Predictions of a model fitted to DFT for possibly hypothetical materials

film of ZrAs on Si (100) by ML-r²SCAN -> interface energy 1.12 J/m²
film of Hf on 3C-SiC (100) by ML-r²SCAN -> interface energy 0.75 J/m²